ML estimates for real and hypothetical materials.

[ML-r2SCAN, quasi-harmonic to first order] TiNb2Fe3C5 (Fm-3m): mean linear thermal expansion coefficient at room temperature from r2SCAN = 7 ppm/K
[ML-r2SCAN, quasi-harmonic to first order] orthorhombic Al4CdAs4S (Imm2, #44): mean linear thermal expansion coefficient at room temperature from r2SCAN = 5 ppm/K
[ML-r2SCAN+rVV10, quasi-harmonic to first order] orthorhombic NiAsTe (Immm, #71): mean linear thermal expansion coefficient at room temperature from r2SCAN = 13 ppm/K
[ML-r2SCAN] cubic Al5Ac3O12 (Ia-3d, #230): mean linear CTE at room temperature = 7 ppm/K
[ML-r2SCAN, quasi-harmonic to first order] cubic Ta3LaK2O10 (P23, #195): mean linear thermal expansion coefficient at room temperature from r2SCAN = 9 ppm/K
[ML-r2SCAN+rVV10, quasi-harmonic to first order] Ga8SbP7 (F-43m): mean linear thermal expansion coefficient at room temperature from r2SCAN = 6 ppm/K
[ML-r2SCAN, quasi-harmonic to first order] hexagonal Re2Mn9Lu5Ge3C7 (P-6m2, #187): mean linear thermal expansion coefficient at room temperature from r2SCAN = 9 ppm/K
[ML-r2SCAN] Sr5Ca5Al6 (P2/m): mean linear CTE at room temperature = 17 ppm/K
[ML-r2SCAN] TiNb7Si8O32 (I-42m): mean linear CTE at room temperature = 3 ppm/K
[ML-r2SCAN, quasi-harmonic to first order] hexagonal NiNb2 (P-6m2, #187): mean linear thermal expansion coefficient at room temperature from r2SCAN = 8 ppm/K
[ML-r2SCAN] trigonal Te2O (P-3m1, #164): mean linear CTE at room temperature = 21 ppm/K
[ML-r2SCAN+U] orthorhombic V2Mg3O8 (Cmce, #64): mean linear CTE at room temperature = 8 ppm/K